Estimates for ideal, clean interfaces

Compound & Method & Remark & Ideal work of separation [J m-2] \\
\hline
CrB$_{4}$(101) [Pnnm]/MgAu(111) [Pm-3m] & ML-estimated r2SCAN+rVV10 & - & 2.06 \\
IrGe(011) [Pnma]/Ba$_{2}$ZnBi$_{2}$(011) [Ibam] & ML-estimated r2SCAN+rVV10 & this method failed a lab check: work of separation & 1.6 \\
Sb(0001) on N-ended Ta2N(11−21) (ε-Fe2N structure) & ML-estimated r2SCAN+rVV10 & this method has passed no lab check, and failed one on pairs that react & 0.63 \\
TiAl(101) [P4/mmm]/Ca$_{3}$PN(110) [Pm-3m] & ML-estimated r2SCAN+rVV10 & this method failed a lab check: work of separation & 1.3 \\
Cu$_{2}$GeTe$_{3}$(010) [Imm2]/TaN(100) [Fm-3m] & ML-estimated r2SCAN+rVV10 & - & 0.91 \\
P4/nmm TaMoN(001) on Fm-3m CeO2(110) & ML-estimated r2SCAN+rVV10 & this method failed a lab check: work of separation & 1.86 \\
LaMg$_{2}$(100) [Fd-3m]/Zr(0001) [P6$_{3}$/mmc] & ML-estimated r2SCAN+rVV10 & - & 2.25 \\
Bi$_{2}$Ru$_{2}$O$_{7}$(100) [Fd-3m]/VIr$_{3}$(100) [Pm-3m] & ML-estimated r2SCAN+rVV10 & - & 2.77 \\
Cu(111) [Fm-3m]/NdSe(100) [Fm-3m] & ML-estimated r2SCAN+rVV10 & - & 1.66 \\
Ho(0001) [P6$_{3}$/mmc]/Y$_{5}$Si$_{3}$(10-10) [P6$_{3}$/mcm] & ML-estimated r2SCAN+rVV10 & - & 2.49 \\
Imm2 Cu2GeTe3(010) on P42/mnm TiO2(110) & ML-estimated r2SCAN+rVV10 & this method failed a lab check: work of separation & 0.24 \\
SrHg(100) [Pm-3m]/Si(111) [Fd-3m] & ML-estimated r2SCAN+rVV10 & this method failed a lab check: work of separation & 2.46 \\